At the ML-HSE06+SOC level, the In₀.₆₂₅Ga₀.₃₇₅As/AlAs heterojunction, coherently strained to (001)-oriented InP (remark: this method failed a lab check) shows a band offset VBM(In₀.₆₂₅Ga₀.₃₇₅As) − VBM(AlAs) of 0.42 eV.
According to ML-DD-r2SCANH with spin-orbit coupling, Ga₂SeS₂ [Cc] has a predicted band gap E_g of 3.16 eV.
At the ML-r2SCAN+rVV10 level, the 1L-ZrS₃/ZrSiS interface shows an unrelaxed separation energy per unit area of 0.31 J m-2.
According to ML-r2SCAN+U, the (011) surface of CaSm2CoO5 [Immm] (from the bulk band edges) (remark: 4f levels left out) has an ionization potential (IP) of 3.52 eV.